HfMgSb$_{2}$O$_{8}$ [Immm], (001) surface by ML-r2SCAN meta-GGA → ionization energy 7.54 eV